Estimates from a network trained on simulations for known or invented materials (not simulated directly):

## PtAs2S6 (C2)
ML-r²SCAN+rVV10 and r²SCAN results
maximum thickness-shear-mode (TSM) coupling coefficient k²: 1.5 %

## trigonal KLiCdS$_{2}$ (P3m1)
ML-DFT-r2SCAN results
maximum thickness-shear-mode (TSM) coupling coefficient k²: 4.6 %